Estimates, from a fitted model

# ML-estimated bulk modulus [GPa]; ML-estimated formation energy [eV/atom]; ML-estimated volume per atom [Å³]; ML-estimated thermal conductivity [W/(m K)]
BaZnPCl (P4/nmm): 45.4 -1.5 24.9 1.58
Ru4Si5: 214 -0.56 13.34 10.2
Y0.95Pb0.05: 43.2 -0.20 32.3 4.75
BaHgTeSe: 33.2 -1.2 33.4 0.436
MnZnCoRu: 174 -0.11 12.91 9.4
Co(BrO3)2: 23.9 -0.27 14.70 2.49
TbGdO3: 146 -3.8 14.40 2.25
Sr3Ce2Be6Cd6P12: 68 -0.72 19.79 2.08